# Approximate values from a learned model for real and hypothetical materials

| Compound | Symmetry | System | Theory | Remark | Result |
|---|---|---|---|---|---|
| HgSe | P3221 | N on Se's site, in the growth that favours it most | ML-r2SCAN+rVV10 with HSE06 band edges | further charges may be stable | formation energy with Fermi level at valence band top (charge 0) 4.03 eV |
| Y3FeAl3Si2 | P-62m | - | ML-r2SCAN | - | resistivity times mean free path along worst axis 161 ×10⁻¹⁶ Ω m² |
| 55Ta2O5–45WO3 glass (mol%) | - | - | ML-r2SCAN with HSE06's shift | a learned potential made the glass; this method failed a lab check | refractive index at 633 nm 2.038 |
| PbSrBr4 | P4/mmm | - | ML-r2SCAN+rVV10 shifted to the HSE06 gap | - | onset of direct absorption at 1 per μm 4.18 eV |
| film of Ru2Si(100) (Pnma) on Na2HgO2(001) (I4/mmm) | - | - | ML-r2SCAN+rVV10 | - | shortest distance across 1.83 Å |
| Pa2HoNa3O8 | R3 | - | ML-r2SCAN | - | strongest infrared line's intensity 3497 km/mol |
| NpU2Rb3Se6 | C2/m | - | ML-r2SCAN+rVV10 | - | cohesive energy 4.63 eV/atom |
| film of ZnGa2O4(111) (Fd-3m) on Rb2Te(111) (Fm-3m) | - | - | ML-r2SCAN+rVV10 | - | shortest distance across 2.48 Å |